Surrogate-model predictions

estimated HSE06 predicts that Zn at a site normally held by Si with Mg on the Si sublattice as its nearest neighbour in alpha-quartz SiO2 (remark: shallow levels aren't counted) has a -1/-2 thermodynamic level below the CBM of 4.15 eV. ML-estimated HSE06 gives antimony replacing a zinc atom paired with an iron interstitial in wurtzite ZnO a E_B (neutral) of 0.37 eV. surrogate HSE06 predicts that Cl substituting for O next to an In_Zr substitution in monoclinic ZrO2 has a binding energy (positive if they attract) (Cl_O(+1) + In_Zr(-1) → Cl_O–In_Zr(0)) of 0.88 eV. ML-estimated r2SCAN gives Co-site Ba with an adjacent Co vacancy in Co (hcp) a migration barrier of 1.72 eV. ML-estimated HSE06 predicts that a Re_Ga substitution beside an Al_Ga substitution in wurtzite GaN (remark: shallow levels aren't counted) has a transition level for +3/+2 relative to the VBM of 0.62 eV. ML-estimated HSE06 gives interstitial Cl next to interstitial Fe in silicon (remark: shallow levels aren't counted) a thermodynamic charge transition level (+2/+1) from the valence band of 0.14 eV. estimated HSE06 predicts that the In_Hf-O_i complex in HfZrO4 (Pc) (an ordered alloy) has a binding energy of the complex formed via In_Hf(-1) + O_i(+2) → In_Hf–O_i(+1) of 0.74 eV. ML-estimated HSE06 predicts that interstitial Be paired with interstitial Be in HfO2 (Pca21) has a binding energy (positive if they attract) (Fermi level at mid-gap) of -0.5 eV. estimated HSE06 predicts that the nearest-neighbour configuration of the Ti-on-Mo substitution and Mg on the Mo sublattice in bulk 2H-MoS2 (remark: shallow levels aren't counted) has a (0/-1) level measured from the valence band maximum of 0.03 eV. estimated HSE06 predicts that a complex of one Y atom in place of a host La atom and substitutional Ga on the La site at nearest-neighbour separation in hexagonal La2O3 (remark: shallow levels aren't counted) has a thermodynamic +1/0 level above the valence band of 0.54 eV. ML-estimated HSE06 gives the 1NN complex of substitutional P on the O site with Ga on the Ti sublattice in rutile TiO2 (P42/mnm) (remark: shallow levels aren't counted) a depth of the +4/-2 level below the CBM of 1.19 eV. ML-HSE06 gives Fe at an interstitial site with one Nb atom in place of a host Zn atom as its nearest neighbour in zinc-blende ZnTe a binding energy (positive if they attract) (Nb_Zn(+1) + Fe_i(+1) → Nb_Zn–Fe_i(+2)) of -0.17 eV. estimated HSE06 predicts that the Mn_Al substitutional defect immediately neighbouring the Hf_Al substitutional defect in wurtzite AlN (remark: shallow levels aren't counted) has a location of ε(0/-1) above the valence band edge of 5.14 eV. ML-HSE06 predicts that the V_As-Mn_i pair in ZB GaAs (remark: shallow levels aren't counted) has a (+2/+1) level measured from the valence band maximum of 0.32 eV. ML-predicted HSE06 gives As on O's site next to Si on Sn's site in rutile SnO2 a binding energy (positive if they attract) (between neutral defects) of 0.92 eV. ML-estimated HSE06 predicts that P substituting for Ga and Ge occupying one Ga site side by side in β-Ga2O3 (C2/m) (remark: shallow levels aren't counted) has a +3/+1 charge-state transition energy above the VBM of 3.29 eV. ML-predicted HSE06 predicts that a complex of I substituting for F and a single Ge atom replacing Ca at nearest-neighbour separation in CaF2 (Fm-3m) (remark: shallow levels aren't counted) has a +4/+2 charge-state transition energy above the VBM of 1.33 eV. estimated r2SCAN predicts that diffusing Ru interstitials in the 0 charge state in In2O3 (Ia-3) (bixbyite) has a hopping barrier for long-range diffusion of 1.64 eV. ML-HSE06 predicts that diffusing Mn interstitials carrying total charge +2 in SnO (tetragonal) has a migration barrier of 0.58 eV. ML-predicted HSE06 predicts that a nearest-neighbor pair of a Se_N substitution and O at a N site in hexagonal BN has a binding energy (positive if they attract) (O_N(0) + Se_N(+1) → O_N–Se_N(+1)) of 0.42 eV. surrogate HSE predicts that vanadium migration by the interstitial mechanism in HfSiO4 (I41/amd) (zircon-type, charge 0) has a migration barrier of 0.99 eV. ML-predicted HSE06 predicts that the first-neighbour pair formed by As on the Al sublattice and substitutional Na on the Al site in α-Al2O3 has a fixed-charge binding energy (q = 0) of 2.09 eV. ML-HSE06 gives the Ba_Ga-Si_As pair in In0.5Ga0.5As, with In and Ga in alternate (001) planes (the real alloy is mostly random) (remark: shallow levels aren't counted) a +1/0 level, VBM-referenced of 0.1 eV. estimated HSE06 gives the Si_W-V_S complex in bulk 2H-WS2 a neutral-state association energy of 0.38 eV. ML-estimated HSE06 predicts that the In_C substitutional defect as a nearest neighbour of Pd substituting for Si in 4H-SiC (P63mc) (remark: shallow levels aren't counted) has a 0/-1 thermodynamic level (from VBM) of 1.45 eV. estimated HSE06 predicts that Se on C's site next to interstitial Co in diamond (remark: shallow levels aren't counted) has a transition level for +1/0 relative to the VBM of 3.4 eV. ML-HSE06 predicts that the In_Ga-N_i complex in zinc-blende GaP has a binding energy (positive if they attract) (In_Ga(0) + N_i(-1) → In_Ga–N_i(-1)) of 0.06 eV. ML-predicted HSE06 predicts that the Si_Al-Ta_Al complex in zinc-blende AlAs (remark: shallow levels aren't counted) has a +2/+1 charge-state transition energy above the VBM of 0.99 eV. surrogate HSE06 gives the nearest-neighbour configuration of the P-on-Si substitution and O on the Ge sublattice in zinc-blende SiGe (F-43m) (an ordered alloy) a binding energy (attraction positive) for O_Ge(-1) + P_Si(+1) → O_Ge–P_Si(0) of 1.33 eV. ML-HSE06 gives a single K interstitial in the first coordination shell of a vacancy left by a missing Te atom in zinc-blende CdTe an equilibrium binding energy at mid-gap of -0.35 eV. surrogate HSE06 predicts that a complex of Al occupying one Si site and Ge on the Si sublattice at nearest-neighbour separation in orthorhombic Si2N2O (remark: shallow levels aren't counted) has a -1/-3 level relative to the VBM of 5.84 eV. ML-predicted HSE06 predicts that the Ag-on-Ge substitution next to Nb substituting for Ge in hexagonal GeO2 (remark: shallow levels aren't counted) has a transition level above valence band (+1/0) of 1.02 eV.